ML estimates for possibly hypothetical materials (not first-principles results).

crystal & symmetry & functional & refractive index at 589 nm (across c) \\
\hline
LiAgH2 & P3m1 & ML-r²SCAN shifted to the HSE06 gap + spin-orbit coupling & 2.6 \\
Rb2NaRh3F12 & R-3m & ML-r²SCAN shifted to the HSE06 gap & 1.7 \\
AuIn$_{11}$Cs$_{11}$I$_3$ & R$\bar{3}$c & ML-r²SCAN+rVV10 shifted to the HSE06 gap & 3.3 \\
Sn$_2$LiNaCl$_6$ & R3 & ML-r²SCAN+rVV10 shifted to the HSE06 gap & 2.0 \\
AgCl & I41/amd & ML-r²SCAN shifted to the HSE06 gap + spin-orbit coupling & 2.1 \\
BaGeIrO$_6$ & P$\bar{3}$1c & ML-r²SCAN shifted to the HSE06 gap & 3.0 \\
CdSr$_4$F$_{10}$ & R$\bar{3}$m & ML-r²SCAN shifted to the HSE06 gap & 1.5 \\
InMnY$_4$S$_9$ & P6$_3$ & ML-r²SCAN shifted to the HSE06 gap & 2.6 \\